Formula  Space group  Theory  Remark  Top optical phonon [cm⁻¹]
Cs<sub>7</sub>Mo<sub>4</sub>C<sub>2</sub>N<sub>13</sub>  I4<sub>1</sub>  ML-r2SCAN  without LO-TO splitting  1932
Fe3Ni3As2O15  P1  ML-r2SCAN+U  without LO-TO splitting  782
SrCaScBiO<sub>6</sub>  Pc  ML-r2SCANh  without LO-TO splitting  700
Mn2VSe6  C2/m  ML-r2SCAN+rVV10  without LO-TO splitting  291
ScZrBi  I4/mmm  ML-r2SCAN+rVV10  without LO-TO splitting  230
PbSnS2  Cmme  ML-r2SCAN+rVV10  without LO-TO splitting  259
Fr<sub>8</sub>Tl<sub>4</sub>Pb<sub>3</sub>Cl<sub>6</sub>F<sub>12</sub>  P31c  ML-r2SCAN+rVV10  without LO-TO splitting  348
K<sub>3</sub>SnTe<sub>3</sub>  C2/m  ML-r2SCAN+rVV10  without LO-TO splitting  206
PPtTe  P2<sub>1</sub>3  ML-r2SCAN  without LO-TO splitting  328
BaBeTe<sub>2</sub>  C2/c  ML-r2SCAN+rVV10  without LO-TO splitting  480
Ca<sub>3</sub>Zn<sub>22</sub>In<sub>8</sub>Ni<sub>3</sub>  Cmcm  ML-r2SCAN  without LO-TO splitting  250
Zr3Sc6Ge2PS7  Pmm2  ML-r2SCAN  without LO-TO splitting  363
RuO(SeO4)  C2/c  ML-r2SCAN  without LO-TO splitting  882
Mo<sub>14</sub>S<sub>5</sub>  Pnma  ML-r2SCAN  without LO-TO splitting  401
HfAl<sub>2</sub>Sn<sub>2</sub>Rh  P6<sub>2</sub>22  ML-r2SCAN  without LO-TO splitting  317
Sr2Mg2Sb3  C2/m  ML-r2SCAN  without LO-TO splitting  273
MoN<sub>2</sub>TeO<sub>8</sub>  P-1  ML-r2SCAN+U  without LO-TO splitting  1446
Y<sub>4</sub>CO<sub>3</sub>  I4/m  ML-r2SCAN  without LO-TO splitting  504
ZrOSe  P2<sub>1</sub>3  ML-r2SCAN  without LO-TO splitting  523
NiSe  R-3m  ML-r2SCAN+rVV10  without LO-TO splitting  275
PbZr2O6  C2/m  ML-HSE06  without LO-TO splitting  703
Si<sub>4</sub>C<sub>3</sub>NF  Pnma  ML-r2SCAN  without LO-TO splitting  1076
CeSc<sub>2</sub>Tl<sub>6</sub>Bi<sub>3</sub>Te<sub>12</sub>  Immm  ML-r2SCAN+rVV10  without LO-TO splitting  181
Ba<sub>3</sub>HfGePdO<sub>9</sub>  P2<sub>1</sub>/m  ML-r2SCAN+rVV10  without LO-TO splitting  799